A machine-learned model estimated all of the following values to approximate the stated functional; they are not calculations or measurements. Some random noise has been added.

ML-HSE06 | B on Ge's site next to interstitial Na in zinc-blende SiGe (F-43m, an ordered alloy) | binding energy (positive if they attract) (between neutral defects) | 1.23 eV
In the ML-r2SCAN description of one Ru atom in an interstitial position at the buried interface of BeAu-covered silicon (111) (remark: an idealized interface), the minimum segregation energy (interface minus semiconductor interior, at the most favourable site) is about -1.63 eV.
In ML-HSE06, the binding energy Eb (energy released on pairing) for neutral pair from neutral constituents associated with the Ru–Sc complex (Ru_i–Sc_i) in zinc-blende AlAs (F-43m) is 1.4 eV.
For the (Cl<sub>Si</sub>–Co<sub>Si</sub>) defect complex in Si-I, the complex binding energy (positive means attraction) for neutral pair from neutral constituents at the ML-HSE06 level of theory is 1.82 eV.
Checked the ML-r2SCAN interfacial work of separation (both surfaces relaxed, impurity retained by the one that binds it more strongly) for the interface between rhodium (001) and lanthanum scandate (100) (orthorhombic perovskite type) containing 6.6 atoms of F per square nanometre (remark: not checked against measurements) and got about 2.0 J m⁻².
For a pair of adjacent defects in ML molybdenum diselenide comprising an added vanadium atom on top of the layer and B occupying one Mo site (remark: all defects neutral), the ML-HSE06 pair binding energy is 4.6 eV.
Checked the ML-r2SCAN relaxed work of adhesion for indium (101) on yttrium orthoaluminate (100) (orthorhombic perovskite type) with Si at 0.82 monolayer coverage where the two meet (remark: not checked against measurements) and got 0.8 J m⁻².
Here the bulk-to-interface segregation energy for the O interstitial located at the silicon (001)/a-TaYO4 boundary (remark: an idealized interface; a learned potential made the glass) is given by ML-r2SCAN as about -0.9 eV.
[ML-HSE06] The E_bind (neutral defects, positive means attraction) for O on S's site next to Ru on Zn's site in zinc-blende ZnS (F-43m) is 0.8 eV.
In ML-r2SCAN+rVV10, the relaxed separation work (lower of the values for leaving the impurity on the film or on the substrate) associated with the tin (100)/Co-terminated cobalt monosilicide (111) (FeSi type) junction incorporating 7.5 atoms/nm² of N (remark: this method has passed no lab check, and failed one on pairs that react) is 1.24 J m⁻².
